| crystal | space group | case | theory | remark | result |
|---|---|---|---|---|---|
| Mg8ZnAl2(010) surface | Immm, orthorhombic | - | ML-r2SCAN | - | vacuum work function 3.73 eV |
| MoS2 monolayer/Y0.8Ga0.2O1.5 interface | - | - | ML-r2SCAN with hybrid band edges | a learned potential made the glass; this method failed a lab check | conduction band offset Ec(insulator) − Ec(semiconductor) 3.11 eV |
| In0.6875Ga0.3125As0.8125P0.1875–In0.1875Ga0.8125As0.875Sb0.125 heterointerface on Ge(110) | - | - | ML-HSE06 + SOC | this method failed a lab check | conduction band offset Ec(second layer) − Ec(first layer) 0.20 eV |
| Sr9Ga3AsP2S3O6 | P2, monoclinic | - | ML-r2SCAN+rVV10 | - | isotopically pure average lattice thermal conductivity at 300 K (r2SCAN, BTE) 2.55 W/m-K |
| PdGe/β-Ga2O3(-201) | - | - | ML-r2SCAN with HSE06 band edges | this method failed a lab check | electron barrier height 0.70 eV |
| cubic double perovskite strontium gallium tantalate | - | neutral O vacancy (V_O), O-rich | ML-HSE06 | - | ΔEf 5.79 eV |
| BaIn2Te2Se2 | Cccm, orthorhombic | - | ML-HSE06 | - | optical permittivity ε_opt 6.27 |
| Na2Cr2O7 (disodium dichromate) | Cmce, orthorhombic | - | ML-r2SCAN | - | isotopically pure average lattice thermal conductivity at 300 K (r2SCAN, BTE) 1.22 W/m-K |
| amorphous As20Te4Se76 | - | - | ML-r2SCAN+rVV10 | a learned potential made the glass | formation energy E_f 0.04 eV/atom |
| Sr5W2P7 | P-1, triclinic | - | ML-r2SCAN+rVV10 | - | electron band mass 1.36 m_e |
| ZnSb2O6 (zinc antimonate) | Imm2, orthorhombic | temp. 300 K | ML-r2SCAN | - | κ_lat without phonon-isotope scattering 14.8 W/m-K |
| Re3Sr electrode on ZrO2 | - | - | ML-r2SCAN | a learned potential made the glass; this method failed a lab check | WF_eff 3.52 eV |
| amorphous 49.2Ta2O5·41.3SiO2·9.5Al2O3 | - | - | ML-r2SCAN | a learned potential made the glass | static dielectric constant 11.2 |
| Fe2TiCl8 | C2/m, monoclinic | - | ML-r2SCAN+U+rVV10 | - | electron band mass 9.2 m_e |
| BaRe3N6 | P3m1, trigonal | - | ML-r2SCAN | - | ΔHf -0.30 eV/atom |
| C15H12BrBiO2Se | P-1 | - | ML-r2SCAN+rVV10 | - | estimated energy gap 2.64 eV |
| KGdSe2 | R-3m, rhombohedral | - | ML-r2SCAN+rVV10 | - | mh 0.83 m_e |
| LaY3TeS3 | R-3m, rhombohedral | - | ML-r2SCAN+rVV10 | - | plasma energy ħω_p 3.90 eV |
| LuCo4B | P6/mmm, hexagonal | - | ML-PBEsol + SOC | - | resistivity ρ at 300 K 36.7 μΩ cm |
| SrTiO3(110) covered by Cu2WS4(001) | - | - | ML-r2SCAN+rVV10 | this method failed a lab check | interface separation energy 0.33 J/m² |
| K2O2 | Immm | (013) surface | ML-r2SCAN | - | E_surf 0.30 J/m² |
| FeCaGe | P4/nmm, tetragonal | - | ML-r2SCAN | - | plasma energy ħω_p 1.10 eV |
| Ba3Au2Zn2Ge4 | P-3m1 | - | ML-r2SCAN | - | shear modulus G 29.2 GPa |
| ZrGe2O6 | P-31m, trigonal | - | ML-r2SCAN | - | optical permittivity ε_opt 4.31 |
| I-42d ZnGeAs2(110) on P63/mmc AgAlO2(10-10) | - | - | ML-r2SCAN+rVV10 with HSE06 band edges | - | valence band offset Ev(film) − Ev(substrate) 1.97 eV |
| Hg0.375Cd0.25Mg0.375S–InP heterointerface on Ge(001) | - | - | ML-HSE06 + SOC | this method failed a lab check | conduction band offset Ec(second layer) − Ec(first layer) 0.40 eV |
| HfV7Ga4N4 | Cm, monoclinic | - | ML-r2SCAN | - | resistivity ρ at 300 K 82 μΩ cm |
| Yb2SiS4 | P2_1/m, monoclinic | - | ML-r2SCAN | - | static relative permittivity 13.3 |
| Li8CaCd4 | I4/mmm, tetragonal | - | ML-r2SCAN | - | plasma energy ħω_p 5.52 eV |
| NbPd4In | C2/m, monoclinic | - | ML-r2SCAN | - | bulk elastic modulus 176 GPa |
| DyPdIn | P-62m | (30-32) surface | ML-r2SCAN | - | vacuum work function 3.75 eV |
| Sr3Mn2ZrO9 | P-3m1, trigonal | - | ML-r2SCAN+U | - | electron band mass 0.73 m_e |